Estimated by a model fitted to DFT

crystal; method; remark; work of separation [J/m²]
film of Ag3Sn(100) on CuAl(001); estimated r2SCAN+rVV10; -; 2.04
film of tantalum nitride (10-10) [P-6m2] on boron phosphate (100); estimated r2SCAN+rVV10; this method failed a lab check: work of separation; 0.38
film of ruthenium diarsenide (010) on LaAsTe(001); estimated r2SCAN+rVV10; -; 0.97
NiAl(110) on LiF(110) (rock salt structure); estimated r2SCAN+rVV10; this method failed a lab check: a work of adhesion's change between two substrates; 0.66
palladium(111)/TiAl-terminated Ti3AlC(001) (antiperovskite structure); estimated r2SCAN+rVV10; this method has passed no lab check, and failed one on pairs that react; 4.46
film of PrMg2(100) on PdCu3(111); estimated r2SCAN+rVV10; -; 2.71
film of barium hexafluorotitanate (10-10) on strontium telluride (100); estimated r2SCAN+rVV10; -; 0.34
Cd(0001) on Si3N4(0001) (α-silicon nitride structure); estimated r2SCAN+rVV10; this method failed its lab check; 0.68
Cmcm TiSi2(001) on P63/mmc Ti(10-11); estimated r2SCAN+rVV10; -; 4.44
film of radium fluoride (111) on gallium antimonide (111)B; estimated r2SCAN+rVV10; -; 0.92
film of copper(100) on SrZn2P2(0001); estimated r2SCAN+rVV10; this method failed a lab check: work of separation; 1.74
film of LiTl(110) on Ba2HfS4(001); estimated r2SCAN+rVV10; this method failed a lab check: work of separation; 0.85
film of indium bismuthide (001) on Pd3Te2(010); estimated r2SCAN+rVV10; -; 0.88
film of cubic carbon(100) on strontium stannate (010); estimated r2SCAN+rVV10; -; 3.7
film of gold(111) on lithium(111); estimated r2SCAN+rVV10; -; 2.39
film of TaMoN(001) on sodium bromide (100); estimated r2SCAN+rVV10; this method failed a lab check: work of separation; 0.61
film of silver(100) on iron(II,III) oxide (100); estimated r2SCAN+rVV10; -; 1.32
Pmc21 AlGaN2(100) [wurtzite (11-20)] on I41/amd LuPO4(110); estimated r2SCAN+rVV10; -; 1.18
film of LiRhO2(0001) on Ba5Ta4O15(0001); estimated r2SCAN+rVV10; -; 2.05
P-31m Ta2N(11-2-1) on P63/mmc Mg(0001); estimated r2SCAN+rVV10; -; 2.5
film of erbium arsenide (100) on chromium aluminum carbide (0001); estimated r2SCAN+rVV10; -; 2.79
film of lanthanum oxyfluoride (101) on barium zirconate (100); estimated r2SCAN+rVV10; -; 1.22
film of bismuth ruthenate (111) on chromium(111); estimated r2SCAN+rVV10; -; 3.66
film of cadmium tin arsenide (110) on arsenic triselenide (010); estimated r2SCAN+rVV10; -; 0.37
film of dimolybdenum carbide (101) on diplatinum silicide (101); estimated r2SCAN+rVV10; -; 3.4
film of rubidium oxide (100) on RuAl2(111); estimated r2SCAN+rVV10; -; 1.03
film of Ta2Te3(20-1) on chromium aluminum carbide (10-10); estimated r2SCAN+rVV10; -; 0.55
film of cesium(100) on tantalum(100); estimated r2SCAN+rVV10; -; 0.72
Pbcn Rh2S3(001) on Fm-3m BaF2(110); estimated r2SCAN+rVV10; -; 0.55
Immm CsS(101) on P-62m NaO(10-10); estimated r2SCAN+rVV10; -; 0.78
zinc(0001)/hafnium silicate (100) (zircon structure); estimated r2SCAN+rVV10; this method failed a lab check: a work of adhesion's change between two substrates; 0.54
film of aluminum phosphate (0001) on Ca3VN3(010); estimated r2SCAN+rVV10; -; 2.45